Estimates, from a fitted model

# ML-estimated hardness [GPa]; ML-estimated linear coefficient of thermal expansion [ppm/°C]; ML-estimated characteristic Debye temperature [kelvin]
K2Cu2WSe4 = 1.94 22 170
HoB2Ir2 = 9.9 6.9 264
Y0.92Sc0.08H1.88 = 3.75 14 496
Cu0.03As1.94Se0.04Te2.9 = 1.28 18 179
Ta0.92W0.08C = 19.0 6.8 582
Ru3DyB = 7.0 7.5 339
NiK2O4 = 2.69 26 296
YCsS2 = 2.13 15 268
Sn2AlAgSe2S2 = 1.44 13 201
HgZn2O3 = 3.86 8 248
PbTa2C = 3.98 8 244
CoFeMg = 3.55 15 394
Ti0.9W0.1C = 31.4 7.8 845
MnNiCrMoCo (Fm-3m) = 4.26 10 397
trithallium phosphate (Tl3PO4) = 1.61 25 148
B12Ta = 27.6 6.2 861